Estimated by a model fitted to DFT

HfO2 (space group P21/c), Re migration by the interstitial mechanism, monoclinic, charge +3
functional: ML-predicted r2SCAN
kinetic barrier to long-range diffusion: 3.08 eV

In2O3, interstitial C [0], bixbyite
functional: ML-predicted HSE06
energy barrier for diffusion (excluding formation): 2.03 eV

GaP (space group F-43m), interstitially diffusing Ta carrying total charge 0, zinc-blende
functional: ML-predicted r2SCAN
diffusion barrier: 1.57 eV

wurtzite GaN, As_Ga bound to a nearest-neighbour Ga vacancy with charge -3
functional: estimated r2SCAN
kinetic barrier to long-range diffusion: 2.49 eV